Properties predicted by machine learning for possibly hypothetical materials (not calculations):

ML-r²SCAN+rVV10 with HSE06 band edges predicts that a Cu(111) contact to ML ZrNCl (remark: this method failed a lab check) has an electron barrier height of 0.20 eV. ML-r²SCAN+rVV10 with HSE06 band edges gives a Pb(111) contact to ML MoSSe (Se side down) (remark: this method failed a lab check) an electron barrier height of 0.60 eV. ML-r²SCAN+rVV10 with HSE06 band edges gives a Nb₂CS₂ contact to ML antimonene (remark: this method failed a lab check) an electron barrier height of 1.59 eV. ML-r²SCAN+rVV10 with HSE06 band edges predicts that monolayer BiOCl on Ti3C2Cl2 (remark: this method failed a lab check) has an electron barrier height of -0.02 eV.